Surrogate-model predictions

| formula | method | remark | work of separation [J/m²] |
|---|---|---|---|
| LaP(100)/PdSe2(001) interface | estimated r2SCAN+rVV10 | - | 0.8 |
| tetragonal YSi2(001)/cubic CdSe(100) interface | estimated r2SCAN+rVV10 | this method failed a lab check: work of separation | 0.95 |
| FeRh(111)/tetragonal HfO2(001) interface | estimated r2SCAN+rVV10 | this method failed a lab check: work of separation | 1.7 |
| ZrN(100)/Os(0001) interface | estimated r2SCAN+rVV10 | - | 3.15 |
| Im-3m W(110) on F-43m ScAuSn(110) | estimated r2SCAN+rVV10 | this method failed a lab check: work of separation | 3.91 |
| TmAu(100)/Ag(100) interface | estimated r2SCAN+rVV10 | - | 2.48 |
| ZrB12(100)/NbTe2(10-1) interface | estimated r2SCAN+rVV10 | - | 0.63 |
| Pm-3m YbHg(100) on Fd-3m C(100) | estimated r2SCAN+rVV10 | this method failed a lab check: work of separation | 3.43 |
| bcc W(111)/KH(110) interface | estimated r2SCAN+rVV10 | this method failed a lab check: work of separation | 1.38 |
| Li(100)/ZrOS(100) interface | estimated r2SCAN+rVV10 | this method failed a lab check: work of separation | 2.06 |
| 4H SiC(11-20)/MgTi2O5(110) interface | estimated r2SCAN+rVV10 | - | 2.29 |
| NdHg(111)/Ru(0001) interface | estimated r2SCAN+rVV10 | - | 3.14 |